Estimates from a network trained on simulations

We ran ML-r2SCAN+rVV10 on a MoO₂(100) [P4₂/mnm]/CuInSe₂(110) [I4̄2d] stack (remark: this method failed a lab check) and found that its work of separation per unit area is 0.4 J/m².
We ran ML-r2SCAN+rVV10 on a WP₂(010) [Cmc2₁]/GeTe(100) [Fm3̄m] stack, lattice match 3 (remark: this method failed a lab check) and found that its work of separation per unit area is 0.8 J/m².
We ran ML-r2SCAN+rVV10 on a NdHg(100) [Pm3̄m]/MoO₂(101̄) [P2₁/c] stack (remark: this method failed a lab check) and found that its work of separation per unit area is 3.3 J/m².
When Cmc21 Rb2S3(100) on P4/nmm ZrS(001) is calculated with ML-r2SCAN+rVV10 (remark: this method failed a lab check), the work of separation per unit area is 0.6 J/m².
We ran ML-r2SCAN+rVV10 on R-3m YOF(01-12) on I-42d CuBS2(101) (remark: this method failed a lab check) and found that its work of separation per unit area is 0.7 J/m².
We ran ML-r2SCAN+rVV10 on a W₂B(211) [I4/mcm]/K₃OI(100) [Pm3̄m] stack (remark: this method failed a lab check) and found that its work of separation per unit area is 1.9 J/m².
We ran ML-r2SCAN+rVV10 on a Cr(110) [Im3̄m]/In(110) [I4/mmm] stack (remark: this method failed a lab check) and found that its work of separation per unit area is 2.6 J/m².
We ran ML-r2SCAN+rVV10 on a ZrW₂(100) [Fd3̄m]/AlO₂H(100) [Pnma] stack (remark: this method failed a lab check) and found that its work of separation per unit area is 1.4 J/m².
We ran ML-r2SCAN+rVV10 on Fdd2 Y3Ge5(011) on Pn-3m Ag2O(100) (remark: this method failed a lab check) and found that its work of separation per unit area is 3.4 J/m².
When R-3m CaCN2(11-20) on F-43m CuI(110) is calculated with ML-r2SCAN+rVV10 (remark: this method failed a lab check), the work of separation per unit area is 0.6 J/m².
When a Ti₆O(101̄0) [P3̄1c]/Nb₅S₄(100) [I4/m] stack is calculated with ML-r2SCAN+rVV10 (remark: this method failed a lab check), the work of separation per unit area is 2.7 J/m².
When a WC(101̄0) [P6̄m2]/NbSb₂(201̄) [C2/m] stack is calculated with ML-r2SCAN+rVV10 (remark: this method failed a lab check), the work of separation per unit area is 2.1 J/m².
When a ZrO₂(110) [Fm3̄m]/AgCuS(010) [Cmcm] stack is calculated with ML-r2SCAN+rVV10 (remark: this method failed a lab check), the work of separation per unit area is 0.7 J/m².
We ran ML-r2SCAN+rVV10 on a PtSe₂(0001) [P3̄m1]/AlInP₂(100) [P4̄m2] [zincblende (110)] stack (remark: this method failed a lab check) and found that its work of separation per unit area is 0.3 J/m².
When a BiOCl(001) [P4/nmm]/GdTaO₄(001) [P2/c] stack, lattice match 2 is calculated with ML-r2SCAN+rVV10 (remark: this method failed a lab check), the work of separation per unit area is 0.5 J/m².
When a ZnTe(110) [F4̄3m]/W(110) [Im3̄m] stack is calculated with ML-r2SCAN+rVV10 (remark: this method failed a lab check), the work of separation per unit area is 2.1 J/m².
We ran ML-r2SCAN+rVV10 on P21/m TiS3(10-1) on P-62m TaN(11-20) (remark: this method failed a lab check) and found that its work of separation per unit area is 0.5 J/m².
We ran ML-r2SCAN+rVV10 on a HfIr₃(110) [Pm3̄m]/TaN(100) [Fm3̄m] stack (remark: this method failed a lab check) and found that its work of separation per unit area is 4.1 J/m².
When a Li(111) [Im3̄m]/NdMg₂(100) [Fd3̄m] stack is calculated with ML-r2SCAN+rVV10 (remark: this method failed a lab check), the work of separation per unit area is 1.3 J/m².
When a C(100) [Fd3̄m]/La₂Si₂O₇(011) [P2₁/c] stack is calculated with ML-r2SCAN+rVV10 (remark: this method failed a lab check), the work of separation per unit area is 0.9 J/m².
We ran ML-r2SCAN+rVV10 on a GaP(110) [F4̄3m]/Dy(101̄0) [P6₃/mmc] stack, lattice match 4 (remark: this method failed a lab check) and found that its work of separation per unit area is 2.6 J/m².
When a PbSb₂O₆(112̄0) [P3̄1m]/Al₂O₃(0001) [R3̄c] stack, lattice match 2 is calculated with ML-r2SCAN+rVV10 (remark: this method failed a lab check), the work of separation per unit area is 1.6 J/m².
When a ScAl₃(111) [Pm3̄m]/BeTe(110) [F4̄3m] stack, lattice match 3 is calculated with ML-r2SCAN+rVV10 (remark: this method failed a lab check), the work of separation per unit area is 0.7 J/m².
When an Y₂BiO₂(001) [I4/mmm]/Na(100) [Im3̄m] stack is calculated with ML-r2SCAN+rVV10 (remark: this method failed a lab check), the work of separation per unit area is 1.3 J/m².
When Pnnm RuSb2(110) on F-43m InAs(110), fit 2 is calculated with ML-r2SCAN+rVV10 (remark: this method failed a lab check), the work of separation per unit area is 1.0 J/m².
We ran ML-r2SCAN+rVV10 on an AgIn₅Se₈(001) [P4̄2m]/LaCuOSe(100) [P4/nmm] stack (remark: this method failed a lab check) and found that its work of separation per unit area is 0.6 J/m².
When a GaSe(0001) [P6₃/mmc]/Nb₃Si₂(110) [P4/mbm] stack is calculated with ML-r2SCAN+rVV10 (remark: this method failed a lab check), the work of separation per unit area is 1.4 J/m².
When a MnPt(101) [P4/mmm]/SrCO₃(100) [Pnma] stack is calculated with ML-r2SCAN+rVV10 (remark: this method failed a lab check), the work of separation per unit area is 0.8 J/m².
When a CaMg₂N₂(0001) [P3̄m1]/CaSe(100) [Fm3̄m] stack is calculated with ML-r2SCAN+rVV10 (remark: this method failed a lab check), the work of separation per unit area is 0.6 J/m².
We ran ML-r2SCAN+rVV10 on a TiSi₂(010) [Cmcm]/PbS(111) [Fm3̄m] stack (remark: this method failed a lab check) and found that its work of separation per unit area is 1.2 J/m².
When a MoSe₂(0001) [P6₃/mmc]/SnSe(100) [Pnma] stack is calculated with ML-r2SCAN+rVV10 (remark: this method failed a lab check), the work of separation per unit area is 0.4 J/m².
When a Ba₂ZrO₄(110) [I4/mmm]/AgAlO₂(101̄0) [P6₃/mmc] stack is calculated with ML-r2SCAN+rVV10 (remark: this method failed a lab check), the work of separation per unit area is 0.9 J/m².